Neural-network predictions for materials that may not exist.

According to ML-HSE06, C12H10N2NiO4 [C2/c] has an estimated band gap of 3.86 eV. According to ML-HSE06, Pb7Pt8SiI8O48 [P1] has an estimated band gap of 2.81 eV.